Output of a DFT surrogate for possibly hypothetical materials (not calculations)

formula & symmetry & system & theory & result \\
\hline
AlAs(001)–PtZn interface & - & - & ML-r2SCAN meta-GGA & energy per unit interface area 0.6 J m-2 \\
AlC$_8$Zr$_7$ & Fm$\bar{3}$m & C interstitial migration, path: the easiest & ML-r2SCAN on a learned potential's paths & diffusion barrier 1.1 eV \\